ML estimates for real and hypothetical materials.

La2S3 (Fddd), In on La's site by ML-r²SCAN+rVV10 with HSE06 band edges (remark: further charges may be stable) → acceptor ionization energy (0/−) 2.4 eV